Formula; Symmetry; System; Functional; Result
cubic Lu2MnO4; No. 227; at 300 K; ML-r2SCAN+U; κph with boundary scattering for 100 nm grains 6 W m⁻¹ K⁻¹
In2AlPSe3; Cm; -; ML-r2SCAN+rVV10 and r2SCAN; maximum longitudinal piezoelectric coefficient d33* 6 pC/N
tetragonal F3HN3Sr2Y3; No. 139; -; ML-HSE; estimated direct gap Eg^dir 2.3 eV
orthorhombic F8SrY2; No. 42; -; ML-r²SCAN; hole eff. mass (c direction) 10 m_e